Surrogate-model predictions for real and hypothetical materials (not first-principles results)

Crystal & Theory & Remark & Work of separation [J/m²] \\
\hline
K(110) on HfGeO4(001) (scheelite structure) & ML-r2SCAN+rVV10 & this method failed a lab check & 0.73 \\
barium(110)/calcium zirconate (001) & ML-r2SCAN+rVV10 & this method failed a lab check & 0.90 \\
niobium(110)/layered boron nitride-structured boron nitride (0001) & ML-r2SCAN+rVV10 & this method failed a lab check & 0.65 \\
Fe(110) on YTaO4(−111) (M′-fergusonite structure) & ML-r2SCAN+rVV10 & this method failed a lab check & 1.42 \\
AgMg(110)/magnesium silicon nitride (100) & ML-r2SCAN+rVV10 & this method failed a lab check & 1.69 \\
Ni(001) on Mo2C(101) (ζ-Fe2N structure) & ML-r2SCAN+rVV10 & this method failed a lab check & 4.32 \\
Ir(001) on NiSi(210) (MnP structure) & ML-r2SCAN+rVV10 & this method failed a lab check & 4.73 \\
Au(001) on ScPO4(100) (zircon structure) & ML-r2SCAN+rVV10 & this method failed a lab check & 0.55 \\
NiAl(110) on PtSi(011) (MnP structure) & ML-r2SCAN+rVV10 & this method failed a lab check & 2.53 \\
ruthenium(0001)/rhenium trioxide (110) & ML-r2SCAN+rVV10 & this method failed a lab check & 1.47 \\
chromium(110)/palladium silicide (11−21) & ML-r2SCAN+rVV10 & this method failed a lab check & 3.70 \\
TiAl(101) on ThO2(110) (fluorite structure) & ML-r2SCAN+rVV10 & this method failed a lab check & 1.37 \\
lanthanum(001)/scandium disilicate (111) & ML-r2SCAN+rVV10 & this method failed a lab check & 1.42 \\
CuAu(101)/Ti-ended Ti2AlN(0001) & ML-r2SCAN+rVV10 & this method failed a lab check & 4.30 \\
Ta(110) on WB(110) (α-MoB structure) & ML-r2SCAN+rVV10 & this method failed a lab check & 4.91 \\
cadmium(0001)/osmium dioxide (110) & ML-r2SCAN+rVV10 & this method failed a lab check & 1.55 \\